Estimates, from a fitted model

# ML-estimated bulk modulus [gigapascals]; ML-estimated enthalpy of formation from the elements [eV per atom]; ML-estimated Debye temperature Θ_D [K]; ML-estimated melting temperature T_m [kelvin]; ML-estimated total thermal conductivity [W/(m K)]
Ir0.1Rh0.9 is 275 0.01 470 2142 126
YFe₆ is 114 -0.06 382 1604 17.4
Be₃Cr₂Ge₆O₁₈ is 131 -2.22 556 1796 5.2
Ta₀.₅₆W₀.₄₄ is 244 -0.09 295 3077 58
Rb₃MnCl₅ is 18.2 -2.07 190 819 1.04
Hf₃Sn is 117 -0.39 201 2100 9.9
H₂Sr(CO₃)₂ is 45.8 -1.84 376 825 1.34
Se₀.₅₁Te₀.₄₉ is 18.6 -0.03 156 623 1.76
Sr₄Ta₂O₉ is 97 -3.29 371 2226 2.30
PbAl2Te4 is 23.5 -0.55 169 1120 0.76
Dy₃CuC is 76 -0.37 263 1422 2.19
Fe0.98Co0.02Te0.92 is 33.5 -0.13 191 1196 2.96
Fe1.5Mg0.5SiO4 is 139 -2.46 573 1599 2.82
K3TiF7 is 28.8 -3.35 304 876 1.23
Sb₃S is 41.2 -0.14 203 829 1.09
LaCu is 47.5 -0.15 170 972 20.1